Q: What does ML-r²SCAN give for 44TiO₂·34SrO·13HfO₂·9MgO glass (remark: a learned potential made the glass)?
A: The static relative permittivity is 17.2.